Properties predicted by machine learning:

Compound; Space group; System; Method; IP [eV]
Ga₂Al₃SeI₉(0001) surface; R-3, rhombohedral; -; ML-r2SCAN meta-GGA; 6.2
double perovskite Ca₂ScTaO₆(101) surface; -; -; ML-r2SCAN meta-GGA; 5.2
Na2Hg5Si4S8; P-3m1; (0001) surface; ML-r2SCAN+rVV10; 5.4
LiMg₂InSe₄(102) surface; I-42m, tetragonal; -; ML-r2SCAN+rVV10; 6.1
CsSiS3; P-31m; (0001) surface; ML-r2SCAN+rVV10; 4.2
Zn₃TeSe₂(010) surface; Cc, monoclinic; -; ML-r2SCAN meta-GGA; 5.7
Cr₂O₄F(100) surface; P4/n, tetragonal; -; ML-r2SCAN meta-GGA; 7.3
MgInBr₃(013) surface; Pnma, orthorhombic; -; ML-r2SCAN+rVV10; 5.8
NaAgSnSe₂(100) surface; Pnma, orthorhombic; -; ML-r2SCAN+rVV10; 4.3
SrAs₂O₆(10-12) surface; P6₃/mcm, hexagonal; -; ML-r2SCAN meta-GGA; 7.1
AlInS₂(0001) surface; P6₃/mmc, hexagonal; -; ML-r2SCAN+rVV10; 5.0
CsK₂Ir₃S₆(0001) surface; P-3m1, trigonal; -; ML-r2SCAN meta-GGA; 1.4